Ca4Sb2S (110) (I-42d, tetragonal) was studied in ML-DFT-r2SCAN, where its surface energy equals 0.7 J/m^2.
Within ML-DFT-r2SCAN, NiPt(CN)6 (Fm-3m) is found to have a G-modulus of 16 GPa.
bilayer ZrTe3 was studied in ML-r2SCAN+rVV10 (remark: this method failed a lab check), where its work of separation equals 0.38 J/m^2.
An Al_Mg center in magnesium beryllium tin arsenide (MgBeSn2As4) (I-4, tetragonal) was studied in ML-r2SCAN+rVV10 with HSE06 band edges (remark: further charges may be stable), where its (0/+1) donor level above the valence band equals 1.3 eV.
A neutral Tl vacancy in Tl2AgHg3 (I4mm) (Tl-rich) was studied in ML-DFT-r2SCAN, where its energy of formation equals 0.5 eV.
Within ML-r2SCAN+rVV10, Li(110) on top of polar orthorhombic hafnia-type ZrO2(110) (remark: this method failed a lab check) is found to have a work of separation of 1.6 J/m^2.
GaSb/Al0.9375Ga0.0625Sb on InP(001) was studied in ML-HSE06 + spin-orbit coupling (remark: this method failed a lab check), where its conduction band lineup (second layer measured from the first layer) equals -0.1 eV.
Within ML-RPBE, Rh5P2B (001) (I4/mcm, tetragonal) is found to have an Ead of O using RPBE of 0.5 eV.